InAs/GaAs1−xPx (x = 0.3125), strained to InAs (001) by ML-HSE06 + spin-orbit coupling (remark: this method failed a lab check) -> conduction band step from the first layer to the second layer 0.32 eV
Si1−xGex (x = 0.90625)/GaAs1−xSbx (x = 0.25), strained to GaAs (001) by ML-HSE06 + spin-orbit coupling (remark: this method failed a lab check) -> conduction band step from the first layer to the second layer 0.00 eV
ZnTe/ZnS0.25Te0.75 on CdS0.5Se0.5(110) by ML-HSE06 + spin-orbit coupling (remark: this method failed a lab check) -> conduction band step from the first layer to the second layer -0.55 eV
In0.8125Ga0.1875As0.6875P0.3125/In0.4375Al0.5625P0.625Sb0.375, strained to InP (001) by ML-HSE06 + spin-orbit coupling (remark: this method failed a lab check) -> conduction band step from the first layer to the second layer 0.86 eV